# ML estimates (not simulated directly)

We ran ML-r2SCAN with HSE06 band edges on a Si<sub>i</sub> center in δ-strontium metasilicate (remark: further charges may be stable) and found that its (0/-1) acceptor level above the valence band is 4.79 eV. When N on O's site in In2Si2O7 (C2/m) is calculated with ML-HSE06 (remark: further charges may be stable), the (0/-1) acceptor level above the valence band is 2.84 eV. When a Pd<sub>Zn</sub> center in Mg<sub>3</sub>S<sub>4</sub>Zn (P-43m) is calculated with ML-HSE06 (remark: further charges may be stable), the (0/-1) acceptor level above the valence band is 2.50 eV. We ran ML-HSE06 on a N<sub>O</sub> center in octalithium plumbate (Li<sub>8</sub>PbO<sub>6</sub>) (R-3) (remark: further charges may be stable) and found that its (0/-1) acceptor level above the valence band is 2.35 eV.